Estimated by a model fitted to DFT

{"formula": "bixbyite Sc2O3", "case": "substitutional Ga on the Sc sublattice paired with a H_i interstitial", "xc": "estimated HSE06", "binding energy evaluated at mid-gap [eV]": 0.31}
{"formula": "monoclinic ZrO2", "sg": "P21/c", "case": "K at a site normally held by Zr with substitutional Sc on the Zr site as its nearest neighbour", "xc": "estimated HSE06", "remark": "shallow levels aren't counted", "energy of the -1/-2 transition above the valence band top [eV]": 1.29}
{"formula": "2H-WS2", "sg": "P63/mmc", "case": "nearest-neighbor pair of a Fe_i interstitial and an extra, interstitial Be atom", "xc": "estimated HSE06", "remark": "shallow levels aren't counted", "energy of the +1/0 transition above the valence band top [eV]": 1.32}
{"formula": "wurtzite GaN", "sg": "P63mc", "case": "single Ti atom replacing Ga in the first coordination shell of Cd on the Ga sublattice", "xc": "ML-HSE06", "neutral binding energy [eV]": 3.05}
{"formula": "hexagonal La2O3", "case": "nearest-neighbour configuration of the B-on-La substitution and Sr substituting for La", "xc": "ML-predicted HSE06", "remark": "shallow levels aren't counted", "E(0/-1) − E_VBM [eV]": 0.98}
{"formula": "zircon, ZrSiO4", "case": "interstitial Pt atoms in charge state +2", "xc": "surrogate r2SCAN", "energy barrier for diffusion (excluding formation) [eV]": 1.07}
{"formula": "rhombohedral LaAlO3", "case": "C in place of one La atom next to Zr on the Al site", "xc": "ML-predicted HSE06", "energy gain upon C_La(-3) + Zr_Al(+1) → C_La–Zr_Al(-2) [eV]": 1.22}
{"formula": "cubic Y2O3", "sg": "Ia-3", "case": "zirconium at an yttrium site beside an Y_O substitution", "xc": "estimated HSE06", "pair binding energy at total charge +2 [eV]": 0.59}
{"formula": "β-Si3N4", "case": "Ba_Si-Te_N pair", "xc": "surrogate HSE06", "neutral complex dissociation energy [eV]": 5.41}
{"formula": "Nb", "case": "Ge(Nb) diffusing via V(Nb), bcc", "xc": "ML-r2SCAN", "migration energy [eV]": 1.03}
{"formula": "monoclinic HfO2", "case": "Na at a Hf site next to a F atom at an interstitial site", "xc": "ML-HSE06", "association energy for Na_Hf(-3) + F_i(-1) → Na_Hf–F_i(-4) [eV]": 0.03}
{"formula": "Al2O3", "case": "Pd(i) [+4], corundum", "xc": "ML-r2SCAN", "diffusion barrier [eV]": 4.08}
{"formula": "HfZrO4", "sg": "Pc", "case": "Al on Hf's site next to Na on Zr's site, an ordered alloy", "xc": "surrogate HSE06", "remark": "shallow levels aren't counted", "location of ε(0/-1) above the valence band edge [eV]": 1.12}
{"formula": "4H-SiC", "sg": "P63mc", "case": "Si at a C site paired with a C vacancy", "xc": "estimated HSE06", "association energy for Si_C(0) + v_C(+2) → Si_C–v_C(+2) [eV]": 0.81}
{"formula": "YOF", "case": "vacancy-assisted Ta on Y sites (with V_Y) carrying total charge -1, rhombohedral", "xc": "ML-predicted r2SCAN", "migration energy [eV]": 3.51}
{"formula": "α-quartz SiO2", "sg": "P3221", "case": "H at an interstitial site adjacent to I on the O sublattice", "xc": "ML-estimated HSE06", "remark": "shallow levels aren't counted", "position of the +2/0 level above the VBM [eV]": 3.57}
{"formula": "SiGe, ordered as zinc blende (the real alloy is random)", "case": "one S atom in place of a host Ge atom adjacent to Ag on the Si sublattice", "xc": "ML-predicted HSE06", "binding energy for Ag_Si(-1) + S_Ge(+1) → Ag_Si–S_Ge(0) [eV]": 2.14}
{"formula": "2H-WSe2", "sg": "P63/mmc", "case": "first-neighbour pair formed by the Be-on-W substitution and one Al atom in place of a host W atom", "xc": "surrogate HSE06", "complex binding energy with E_F at the conduction band's bottom [eV]": -1.99}
{"formula": "wurtzite AlN", "sg": "P63mc", "case": "Zn occupying one Al site in the first coordination shell of the N interstitial", "xc": "ML-HSE06", "remark": "shallow levels aren't counted", "transition level above valence band (-1/-2) [eV]": 3.51}
{"formula": "diamond cubic Si", "sg": "Fd-3m", "case": "gallium atom occupying a silicon site paired with phosphorus substituting for silicon", "xc": "ML-HSE06", "stabilization energy of the pair in Ga_Si(-1) + P_Si(+1) → Ga_Si–P_Si(0) [eV]": 0.78}
{"formula": "MgO", "sg": "Fm-3m", "case": "one Li atom in place of a host Mg atom as a nearest neighbour of one C atom in place of a host O atom", "xc": "ML-HSE06", "remark": "shallow levels aren't counted", "ε(+5/+3) − E_V [eV]": 1.3}
{"formula": "α-BeO", "case": "Ge occupying one Be site next to substitutional Zr on the Be site", "xc": "ML-estimated HSE06", "association energy for Ge_Be(-2) + Zr_Be(-2) → Ge_Be–Zr_Be(-4) [eV]": 1.02}
{"formula": "In2O3", "sg": "Ia-3", "case": "+4 state of the Mo interstitial, bixbyite", "xc": "ML-predicted r2SCAN", "kinetic barrier to long-range diffusion [eV]": 1.66}
{"formula": "2H-MoS2", "sg": "P63/mmc", "case": "nearest-neighbour configuration of Na occupying one Mo site and Cl on the S sublattice", "xc": "estimated HSE06", "remark": "shallow levels aren't counted", "(-1/-2) level measured from the valence band maximum [eV]": 0.68}
{"formula": "tetragonal SrTiO3", "case": "nearest-neighbor pair of Fe in place of one Ti atom and a B_Ti substitution", "xc": "surrogate HSE06", "remark": "shallow levels aren't counted", "E(-1/-2) − E_VBM [eV]": 0.97}
{"formula": "zinc-blende InP", "sg": "F-43m", "case": "substitutional B on the In site and one As atom in place of a host In atom on neighbouring sites", "xc": "estimated HSE06", "remark": "shallow levels aren't counted", "transition level for +1/0 relative to the VBM [eV]": 0.85}
{"formula": "hafnon, HfSiO4", "case": "Zr on the Hf site beside Sn on the Si site", "xc": "ML-HSE06", "binding energy with pair and constituents neutral [eV]": 0.04}
{"formula": "diamond", "case": "complex of Pt substituting for C and a Co interstitial", "xc": "ML-estimated HSE06", "binding energy (positive if they attract) (Fermi level at the conduction band's bottom) [eV]": 2.5}
{"formula": "zinc blende GaP", "case": "interstitial vanadium diffusion, triply positive", "xc": "estimated DFT-r2SCAN", "migration barrier [eV]": 1.48}
{"formula": "Ge", "sg": "Fd-3m", "case": "interstitial Ru diffusion, diamond-cubic, charge +2", "xc": "ML-r2SCAN", "migration barrier [eV]": 0.85}
{"formula": "anatase TiO2", "case": "As on O's site next to interstitial Ni", "xc": "surrogate HSE06", "binding energy of the pair in charge state +6 [eV]": -0.32}
{"formula": "CuAu-I ordered InGaAs2", "sg": "P-4m2", "case": "B on In's site next to Zn on Ga's site, an ordered alloy", "xc": "estimated HSE06", "stabilization energy of the pair in B_In(0) + Zn_Ga(-1) → B_In–Zn_Ga(-1) [eV]": 0.04}